Estimates for ideal, clean interfaces

compound; theory; work per unit area to separate the interface into two free surfaces [J/m²]
Pmmn RuB2(100) on Pmmn Ag3Sn(001); ML-predicted r2SCAN+rVV10; 2.37
Im-3m Fe(111) on Cmcm YGe(010); ML-predicted r2SCAN+rVV10; 2.9